Machine-learning estimates for known or invented materials (not first-principles results).

formula  method  remark  barrier height Φ_Bn [eV]
orthorhombic SrRuO3 (010) deposited on cubic MgO (100)  ML-r2SCAN+rVV10 with HSE06 band edges  this method failed a lab check  4.08
cubic Nb (100) deposited on cubic Dy2O3 (110)  ML-r2SCAN+rVV10 with HSE06 band edges  this method failed a lab check; 4f levels left out  1.13
hexagonal Co (0001) deposited on monoclinic HgCdO2 (100)  ML-r2SCAN+rVV10 with HSE06 band edges  this method failed a lab check  0.11
orthorhombic SrRuO3 (100) deposited on hexagonal AlN (11-20)  ML-r2SCAN+rVV10 with HSE06 band edges  this method failed a lab check  3.78
cubic PdCu3 (111) deposited on hexagonal SrIn2P2 (10-10), fit 4  ML-r2SCAN+rVV10 with HSE06 band edges  this method failed a lab check  1.31
P6/mmm YSi2(10-10) on Pnma PrScO3(101)  ML-r2SCAN+rVV10 with HSE06 band edges  this method failed a lab check; 4f levels left out  2.22
P6/mmm YCo5(0001) on F-43m ScPdSb(110)  ML-r2SCAN+rVV10 with HSE06 band edges  this method failed a lab check  0.45
tetragonal TiAl3 (001) deposited on orthorhombic BiInO3 (100)  ML-r2SCAN+rVV10 with HSE06 band edges  this method failed a lab check  1.50
hexagonal Cr2AlC (0001) deposited on cubic ScAuSn (110)  ML-r2SCAN+rVV10 with HSE06 band edges  this method failed a lab check  0.23
Fm-3m Ag(111) on I4/mmm CaO2(001)  ML-r2SCAN+rVV10 with HSE06 band edges  this method failed a lab check  3.12
cubic K (110) deposited on rhombohedral CsICl2 (11-20), fit 2  ML-r2SCAN+rVV10 with HSE06 band edges  this method failed a lab check  0.74
trigonal PtSe2 (0001) deposited on orthorhombic KCuO2 (110)  ML-r2SCAN+rVV10 with HSE06 band edges  this method failed a lab check  1.51
Pm-3m RuAl(100) on Pnma Sb2Se3(100)  ML-r2SCAN+rVV10 with HSE06 band edges  this method failed a lab check  0.66
P-6m2 MoP(0001) on I4/mmm SnF4(001), fit 2  ML-r2SCAN+rVV10 with HSE06 band edges  this method failed a lab check  0.13
cubic Pd (111) deposited on monoclinic Te2O5 (001)  ML-r2SCAN+rVV10 with HSE06 band edges  this method failed a lab check  0.71
cubic Co (111) deposited on monoclinic InGa3N4 (010) [wurtzite (11-20)]  ML-r2SCAN+rVV10 with HSE06 band edges  this method failed a lab check  0.37